# Neural-network predictions for materials that may not exist (not first-principles results)

ML-r2SCAN+rVV10 gives CsHf6Te2 (Cmce) an ω_p of 2.30 eV.
ML-r2SCAN with HSE06 band edges gives O vacancy in ZrTiO4 (I41/a) (remark: further charges may be stable) an E(+/0) - E_VBM of 4.02 eV.